- tetragonal Ag2BeSnS4 [No. 82], antimony-for-tin substitution: ML-r2SCAN with HSE06 band edges (remark: further charges may be stable) (+/0) defect level above the top of the valence band 1.21 eV
- c-BN, phosphorus-for-nitrogen substitution: ML-HSE06 hybrid DFT (remark: further charges may be stable) (+/0) defect level above the top of the valence band 0.59 eV
- monoclinic Ag2SeO3 [No. 14], nitrogen-for-oxygen substitution: ML-r2SCAN with HSE06 band edges (remark: further charges may be stable) (+/0) defect level above the top of the valence band 0.69 eV
- half-Heusler NbFeSb, selenium-for-antimony substitution: ML-r2SCAN with HSE06 band edges (remark: further charges may be stable) (+/0) defect level above the top of the valence band 1.21 eV